Machine-learning estimates for real and hypothetical materials (not first-principles results):

According to ML-HSE06, hexagonal W3Se2S4 (P-6m2, #187) has a clamped-ion dielectric permittivity ε(∞) of 10.3.